Calculated results with some random noise added

Q: What does approximate HSE06 give for a complex of O replacing a C atom and Si substituting for C in 4H-SiC?
A: The binding energy of the pair in charge state +2 is 0.38 eV.

Q: What does approximate HSE06 give for a complex of an Al_Hf substitution and substitutional Ti on the Hf sublattice in monoclinic HfO2 (P21/c)?
A: The transition level above valence band (-2/-3) is 5.3 eV.